Estimates, from a fitted model

# ML-estimated formation enthalpy [eV/at.]; ML-estimated melting temperature T_m [kelvin]; ML-estimated bulk modulus B [GPa]
Br1 H1 Hg1 -0.30 330 13.6
Ca1 Ce1 O3 -3.56 2200 120
Ir3NdTe -0.60 1900 150
CuMo [Fm-3m] 0.11 1600 201
Cr1 Te2 Tl1 [R-3m, #166] -0.38 1100 37.6
Er1 K2 0.14 610 7.2
C6 Sn6 0.49 1400 139
Al13 Lu3 -0.30 1300 83
germanium monoxide (GeO) -1.41 1000 39.6
Ge2 Mn1 -0.07 1000 93
Ba2 Br2 Cu1 O2 -2.28 1300 45.2
Fe6KO24P7 [P21/m] -2.27 1300 81
Cl10 K2 Re1 Zn2 -1.47 650 16.9
Br6 Cs2 K1 Lu1 -2.18 1100 15.3
CPb 0.92 1000 92
Er1 Fe1 S3 -1.45 1500 76
F8 Fe3 [P2<sub>1</sub>, #4] -2.53 1100 20.4
Br1 Ca1 H1 O1 -2.22 980 31.2
Ag1 H2 N1 0.08 500 25.1
Ag2 Ce1 Rh2 Si3 -0.65 1600 130
Y2MnO4 -3.40 2200 143
Ta2Ni4O9 -2.11 2100 189
SrNbO4 -3.05 1700 101
Cd1 Se3 Sn1 -0.51 990 44.0
Cr1 Rh1 Sb2 -0.32 1400 110
KCl<sub>0.96</sub>Br<sub>0.04</sub> -2.27 1000 18.0
Rb1 S3 -0.63 590 13.3
CeMn2N2 -1.06 1900 136
Ta2Y 0.01 2100 110
NbAl<sub>0.62</sub>Cu<sub>1.38</sub> -0.23 1500 162
CaH4TeSe6 -0.38 580 21.0
Rb2W3O6 -1.92 1800 124